Estimates for ideal, clean interfaces

According to ML-estimated r2SCAN+rVV10, rhombohedral CuRhO2 (01-12) deposited on rhombohedral Ge4As2Te7 (0001) has an interfacial work of separation of 0.93 J m⁻².
According to ML-estimated r2SCAN+rVV10, hexagonal Pm (0001) deposited on orthorhombic Rb2PtS2 (011) (remark: this method failed a lab check: work of separation) has an interfacial work of separation of 1.15 J m⁻².
According to ML-estimated r2SCAN+rVV10, tetragonal MoSi2 (110) deposited on rhombohedral Bi (01-15) has an interfacial work of separation of 1.33 J m⁻².
According to ML-estimated r2SCAN+rVV10, bcc W (110) deposited on CsCl-type PrCd (100) has an interfacial work of separation of 3.16 J m⁻².
At the ML-estimated r2SCAN+rVV10 level, cubic Co2MnGa (110) deposited on orthorhombic PbZrO3 (001) (remark: this method failed a lab check: work of separation) shows an interfacial work of separation of 1.74 J m⁻².
At the ML-estimated r2SCAN+rVV10 level, B2 YAg (100) deposited on hexagonal GaS (0001) (remark: this method failed a lab check: work of separation) shows an interfacial work of separation of 1.13 J m⁻².
At the ML-estimated r2SCAN+rVV10 level, cubic BaS (100) deposited on chalcopyrite CuInTe2 (110) shows an interfacial work of separation of 0.4 J m⁻².
According to ML-estimated r2SCAN+rVV10, fcc Ac (111) deposited on monoclinic MgMoO4 (110) (remark: this method failed a lab check: work of separation) has an interfacial work of separation of 1.49 J m⁻².
According to ML-estimated r2SCAN+rVV10, the Hf (0001)/HfC (001) interface (remark: this method has passed no lab check, and failed one on pairs that react) has an interfacial work of separation of 3.13 J m⁻².
According to ML-estimated r2SCAN+rVV10, Im-3m Mo(100) on P21/m TaSe3(001) has an interfacial work of separation of 2.61 J m⁻².
At the ML-estimated r2SCAN+rVV10 level, α-B6O (10-11) deposited on loellingite FeAs2 (010) shows an interfacial work of separation of 2.78 J m⁻².
According to ML-estimated r2SCAN+rVV10, A15 Nb3Au (111) deposited on trigonal Sb2Te (0001) has an interfacial work of separation of 2.36 J m⁻².
At the ML-estimated r2SCAN+rVV10 level, Pm-3m K3OI(100) on R-3c LaAlO3(01-12) shows an interfacial work of separation of 1.71 J m⁻².
At the ML-estimated r2SCAN+rVV10 level, P63/mmc Tb(10-10) on Fm-3m NiSi2(110) shows an interfacial work of separation of 3.48 J m⁻².
At the ML-estimated r2SCAN+rVV10 level, I-4 Zr3Te(110) on P63/mmc CrSb(10-10) shows an interfacial work of separation of 3.1 J m⁻².
According to ML-estimated r2SCAN+rVV10, hexagonal PtSb (10-11) deposited on bcc Mo (100) has an interfacial work of separation of 3.94 J m⁻².